# ML estimates for known or invented materials

formula, symmetry, theory, electron work function [eV]
(20-1)-oriented Ag4Cu5O10 surface, C2/m, ML-r2SCAN, 6.08